Machine-learning estimates, not calculations

a BaMgF₄(010) (Cmc2₁)/ZnCr₂O₄(110) (Fd3̄m) junction was studied in ML-predicted r2SCAN+rVV10, where its ideal work of separation (W_sep) equals 0.88 J/m^2. Within ML-predicted r2SCAN+rVV10, a GaSb(110) (F4̄3m)/B₆As(011̄2) (R3̄m) junction is found to have an ideal work of separation (W_sep) of 1.35 J/m^2. Within ML-predicted r2SCAN+rVV10, an AlB₂(0001) (P6/mmm)/Th(100) (Fm3̄m) junction is found to have an ideal work of separation (W_sep) of 3.8 J/m^2. Within ML-predicted r2SCAN+rVV10, a Ru₂Si(100) (Pnma)/CaAg(001) (Cmcm) junction is found to have an ideal work of separation (W_sep) of 2.77 J/m^2. Within ML-predicted r2SCAN+rVV10, I4/m Ba2CaWO6(101) on R-3m B6P(0001) is found to have an ideal work of separation (W_sep) of 2.4 J/m^2. a TaRu(110) (P4/mmm)/Nb₃S₄(112̄0) (P6₃/m) junction was studied in ML-predicted r2SCAN+rVV10, where its ideal work of separation (W_sep) equals 2.41 J/m^2. Within ML-predicted r2SCAN+rVV10, a K(100) (Im3̄m)/Co(110) (Fm3̄m) junction is found to have an ideal work of separation (W_sep) of 1.09 J/m^2. Within ML-predicted r2SCAN+rVV10, a BiOF(001) (P4/nmm)/SrMnO₃(100) (Pm3̄m) junction is found to have an ideal work of separation (W_sep) of 1.68 J/m^2. a Ti₃Se₄(101̄0) (P6₃/m)/TiS₃(101̄) (P2₁/m) junction was studied in ML-predicted r2SCAN+rVV10 (remark: this method failed a lab check: work of separation), where its ideal work of separation (W_sep) equals 1.99 J/m^2. Within ML-predicted r2SCAN+rVV10, P4/mmm NbRu(101) on P-3m1 MgBr2(0001) (remark: this method failed a lab check: work of separation) is found to have an ideal work of separation (W_sep) of 0.34 J/m^2. a Cs(100) (Im3̄m)/Ca₂AsI(101̄4) (R3̄m) junction was studied in ML-predicted r2SCAN+rVV10 (remark: this method failed a lab check: work of separation), where its ideal work of separation (W_sep) equals 0.27 J/m^2. Within ML-predicted r2SCAN+rVV10, a LuRh₂(111) (Fd3̄m)/V₅Si₃(110) (I4/mcm) junction is found to have an ideal work of separation (W_sep) of 5.06 J/m^2. Within ML-predicted r2SCAN+rVV10, Pm-3m Sr3SnO(110) on F-43m ScPdSb(110) (remark: this method failed a lab check: work of separation) is found to have an ideal work of separation (W_sep) of 1.03 J/m^2. Within ML-predicted r2SCAN+rVV10, a Ru₂B₃(101̄2) (P6₃/mmc)/TaRu(110) (P4/mmm) junction is found to have an ideal work of separation (W_sep) of 4.93 J/m^2. a PrPt₂(110) (Fd3̄m)/K(100) (Im3̄m) junction was studied in ML-predicted r2SCAN+rVV10, where its ideal work of separation (W_sep) equals 1.09 J/m^2. a MgAg(110) (Pm3̄m)/HfO₂(001) (P4₂/nmc) junction was studied in ML-predicted r2SCAN+rVV10 (remark: this method failed a lab check: work of separation), where its ideal work of separation (W_sep) equals 1.08 J/m^2. a Mo₂C(010) (Pbcn)/KErS₂(101̄4) (R3̄m) junction was studied in ML-predicted r2SCAN+rVV10 (remark: this method failed a lab check: work of separation), where its ideal work of separation (W_sep) equals 1.48 J/m^2. an In(101) (I4/mmm)/ZrRu(100) (Pm3̄m) junction was studied in ML-predicted r2SCAN+rVV10, where its ideal work of separation (W_sep) equals 3.64 J/m^2. Within ML-predicted r2SCAN+rVV10, a Rh₂P(100) (Fm3̄m)/LaRu₂(111) (Fd3̄m) junction is found to have an ideal work of separation (W_sep) of 3.5 J/m^2. an IrGe₄(0001) (P3₁21)/CaSnO₃(011̄2) (R3̄) junction was studied in ML-predicted r2SCAN+rVV10 (remark: this method failed a lab check: work of separation), where its ideal work of separation (W_sep) equals 1.32 J/m^2. Within ML-predicted r2SCAN+rVV10, a Cu₃NbS₄(100) (P4̄3m)/Si₃Ge(110) (P4̄m2) [diamond structure (100)] junction is found to have an ideal work of separation (W_sep) of 1.25 J/m^2. a MoSi₂(001) (I4/mmm)/ZrSi₂(010) (Cmcm) junction was studied in ML-predicted r2SCAN+rVV10, where its ideal work of separation (W_sep) equals 3.45 J/m^2. Within ML-predicted r2SCAN+rVV10, an AgI(110) (F4̄3m)/Ca₄Sb₂O(001) (I4/mmm) junction is found to have an ideal work of separation (W_sep) of 0.56 J/m^2. Within ML-predicted r2SCAN+rVV10, an Ag(111) (Fm3̄m)/BeSe(111)A (F4̄3m) junction (remark: this method failed a lab check: work of separation) is found to have an ideal work of separation (W_sep) of 0.77 J/m^2.